{"formula": "TlGe₂PTe₄", "sg": "P4/mmm, No. 123", "xc": "ML-HSE", "predicted band gap [eV]": 0.0}
{"formula": "C₉H₁₂N₈", "sg": "P1̄, No. 2", "xc": "ML-HSE", "predicted band gap [eV]": 4.2}